{"formula": "La₂Au₄SnSb", "sg": "P-3m1", "xc": "ML-DFT (r2SCAN)", "density [g/cm³]": 11.2}
{"formula": "CaF2-type NiSi₂(111)/rhombohedral Ni₃Se₂(01-12) interface", "xc": "ML-r2SCAN+rVV10", "shortest distance across [Å]": 2.24}